ML estimates for possibly hypothetical materials.

| Compound | Method | Remark | Elastic modulus [GPa] |
|---|---|---|---|
| amorphous TeO2-Nb2O5-Ta2O5 (24.8 mol% Nb2O5 and 5.9 mol% Ta2O5, balance TeO2) | ML-r2SCAN+rVV10 | a learned potential made the glass | 59 |